Estimates, from a fitted model

# ML-estimated energy of formation [eV/atom]; ML-estimated melting point [K]; ML-estimated thermal conductivity [W/(m K)]; ML-estimated volume per atom [Å³]
Tb5P3: -1.42 2200 6.2 24
monoclinic LiBH2 (space group P21/c): -0.27 640 6.9 8.8
PtSr2O3: -2.33 2100 3.73 15.2
LaP6: -0.57 1200 3.17 21
Sc7As3: -1.06 2100 3.03 20
Rb2PdBr4 (rubidium tetrabromopalladate(II)): -1.41 740 0.95 37
NiFeGa2: -0.30 1200 23.5 12.4
In4Ce5: -0.56 1400 1.20 30